Surrogate-model predictions

ML-predicted r²SCAN+rVV10 gives a film of TbZn(100) [Pm$\bar{3}$m] on NbGe$_{2}$(0001) [P6$_{2}$22] a work of separation of 3.24 J/m².
ML-predicted r²SCAN+rVV10 gives Pnma Cr3C(010) on Pnma GdGaO3(110) (remark: this method failed a lab check: work of separation) a work of separation of 3.37 J/m².
ML-predicted r²SCAN+rVV10 predicts that a film of ZrAl$_{3}$(001) [I4/mmm] on TbMg(100) [Pm$\bar{3}$m] has a work of separation of 2.54 J/m².
ML-predicted r²SCAN+rVV10 gives a film of TaN(10$\bar{1}$0) [P$\bar{6}$2m] on CuAl(11$\bar{2}$) [C2/m] a work of separation of 3.37 J/m².